Machine-learning estimates, not calculations

| Crystal | Functional | Remark | Result |
|---|---|---|---|
| film of 1T-PtTe2 (0001) on hexagonal NbAu2 (10-11) | surrogate r2SCAN+rVV10 | - | ideal work of separation (W_sep) 1.4 J/m^2 |
| film of tetragonal Hf3Te2 (001) on rhombohedral MgCN2 (01-12) | surrogate r2SCAN+rVV10 | this method failed a lab check: work of separation | ideal work of separation (W_sep) 0.3 J/m^2 |
| Zr (0001)/N-terminated Ta2N (0001) stack | surrogate r2SCAN+rVV10 | this method has passed no lab check, and failed one on pairs that react | separation work 4.6 J/m^2 |
| film of hexagonal YSi2 (11-20) on orthorhombic InGaN2 (010) [wurtzite (10-10)] | surrogate r2SCAN+rVV10 | this method failed a lab check: work of separation | ideal work of separation (W_sep) 2 J/m^2 |
| Pm-3m ErMg(110) on Pbcn Mo2C(010) | surrogate r2SCAN+rVV10 | - | ideal work of separation (W_sep) 3.7 J/m^2 |
| film of hexagonal Co (0001) on MgCu2-type YPt2 (111) | surrogate r2SCAN+rVV10 | - | ideal work of separation (W_sep) 3.3 J/m^2 |
| P63/mmc Ti(10-10) on P6/mmm MgB2(10-11) | surrogate r2SCAN+rVV10 | - | ideal work of separation (W_sep) 3.9 J/m^2 |
| film of cubic TiN (100) on hexagonal WB2 (0001) | surrogate r2SCAN+rVV10 | - | ideal work of separation (W_sep) 3 J/m^2 |